ML estimates for known or invented materials (not simulated directly).

[ML-r2SCAN meta-GGA] CaRhIrO6 [P312] (remark: without LO-TO splitting): top zone-centre optical mode = 677 cm^-1
[ML-r2SCAN+rVV10] Co(0001) on MoSi2(001) (molybdenum disilicide structure) (remark: this method failed a lab check): interfacial cleavage energy = 4.12 J m-2
[ML-r2SCAN meta-GGA] Mo2S3 on α-Ga2O3(11-20): γ_int = 0.99 J m-2
[ML-r2SCAN meta-GGA] Mg on amorphous SiO2 (remark: a learned potential made the glass; this method failed a lab check): gate electrode EWF = 3.37 eV
[ML-r2SCAN meta-GGA] InSnBi2 [Fm-3m], (100) surface: F adsorption energy (r2SCAN) = -0.42 eV
[ML-r2SCAN+rVV10 with HSE06 band edges] AlPO4 (10-10) (P3121)/BaAu2P4 (001) (Fddd) interface, lattice match 2: valence-band offset (AlPO4 minus BaAu2P4) = -5.65 eV
[ML-HSE06 hybrid DFT] Lu4Sc4CoAl7O24 [P-1]: static dielectric constant = 16.2
[ML-r2SCAN meta-GGA] (100)-oriented Y6N23 surface [Fm-3m]: O adsorption energy (r2SCAN) = -0.20 eV
[ML-r2SCAN meta-GGA] Co2RhIr2 [P-3m1]: bulk modulus B = 281 GPa
[ML-r2SCAN meta-GGA] LaYPdAu [F-43m]: bulk modulus B = 84 GPa
[ML-HSE06 hybrid DFT] CaLaGa3OS6 [Cmm2]: predicted bandgap = 3.55 eV
[ML-r2SCAN meta-GGA] a-ZrO2 with an Al3Si metal gate (remark: a learned potential made the glass): ideal work of separation with unrelaxed surfaces = 2.27 J m-2
[ML-r2SCAN with hybrid band edges] a-Y0.9Si0.1O1.55/monolayer MoS2 interface (remark: a learned potential made the glass; this method failed a lab check): conduction-edge offset (Y0.9Si0.1O1.55 relative to MoS2) = 3.51 eV
[ML-r2SCAN+U] Cd2NiSO6 [Fm-3m], (110) surface: surface energy γ = 0.99 J m-2
[an ML model of the study of adsorption in HSE06+D4 (starting from r2SCAN's structures)] Mo3Au2N2 [P-3m1], (0001) surface: ΔE_ads(CO) at the HSE06-D4 level = -0.53 eV
[ML-GW (G₀W₀@r2SCAN)] Ta3Ti2FeNi6Sb7 [P21/c]: predicted bandgap = 0.52 eV
[ML-r2SCAN+rVV10] Mn5O6 [P21/c]: isotopically pure average lattice thermal conductivity at 300 K (r2SCAN, BTE) = 5.4 W/m-K
[ML-HSE06 with spin–orbit coupling] Al0.8125Ga0.1875Sb/Al0.5Ga0.5As0.375Sb0.625 heterostructure, (001) orientation, at the in-plane lattice constant of InP (remark: this method failed a lab check): valence-band offset (Al0.8125Ga0.1875Sb minus Al0.5Ga0.5As0.375Sb0.625) = 0.20 eV
[ML-r2SCAN meta-GGA] Mn2Sb3 [R-3c]: Drude plasma energy ħΩ_p = 2.72 eV
[ML-r2SCAN+rVV10] bilayer CoO2 (remark: this method failed a lab check): reversible work of separation per unit interface area = 0.376 J m-2
[ML-r2SCAN+rVV10] a-In0.47Ga0.35Zn0.18O1.41 (remark: a learned potential made the glass): formation energy per atom = -1.82 eV/atom
[an ML model of a dielectric-dependent hybrid with spin–orbit coupling] SrZrO3/Ba0.5Sr0.5ZrO3 heterostructure, (001) orientation, at the in-plane lattice constant of SrZr0.25Sn0.75O3 (remark: this method failed a lab check): conduction-band offset (Ba0.5Sr0.5ZrO3 minus SrZrO3) = -0.35 eV
[ML-r2SCAN+rVV10] Rh (001)/Ni2Si (101) (remark: this method failed a lab check): interfacial cleavage energy = 4.72 J m-2
[ML-r2SCAN meta-GGA] Sc3ZnAl2 [P4/mmm]: formation enthalpy = -0.45 eV/atom
[ML-HSE06 hybrid DFT] Ca2ScS4 [Cmmm]: predicted bandgap = 0.00 eV
[ML-r2SCAN, quasi-harmonic to first order] CaCo2O4 [I41/a]: α_V/3 at 300 K (r2SCAN) = 6.4 ppm/K
[ML-HSE06 with spin–orbit coupling] Si/Si0.28125Ge0.59375Sn0.125 heterostructure, (110) orientation, at the in-plane lattice constant of GaAs (remark: this method failed a lab check): conduction-band offset (Si0.28125Ge0.59375Sn0.125 minus Si) = 0.36 eV
[ML-r2SCAN+rVV10 with HSE06 band edges] LaPdSbO6 [P-31c], La_i defect (remark: further charges may be stable): (+1/0) CTL above the VBM = 2.49 eV
[ML-r2SCAN+rVV10] Sr9B8O7Cl12 [Pm]: predicted bandgap = 2.78 eV
[ML-r2SCAN meta-GGA] (100)-oriented NaLiV2W2O12 surface [C2/m]: surface energy γ = 0.36 J m-2
[ML-RPBE] (010)-oriented B33 ZrCo surface: ΔE_CO* (RPBE) = -1.82 eV
[ML-r2SCAN+rVV10 with HSE06 band edges] monolayer MoS2 on TaS2 (remark: this method failed a lab check): φ_Bn = 1.71 eV